1. HfZnGaGe (Pmmm), (110) surface: ML-r²SCAN E<sub>vac</sub> − E<sub>F</sub> 4.23 eV